ML-HSE gives CaNbO₃ (space group P4/mbm, tetragonal) a predicted energy band gap of 0.00 eV. ML-HSE gives Ra₇GeBi₂O₂ (space group I4/mmm, tetragonal) a predicted energy band gap of 0.09 eV. ML-HSE gives BiGaS₃ (space group P2₁/m, monoclinic) a predicted energy band gap of 1.92 eV. ML-HSE gives TaNb₈O (space group Fmmm, orthorhombic) a predicted energy band gap of 0.00 eV.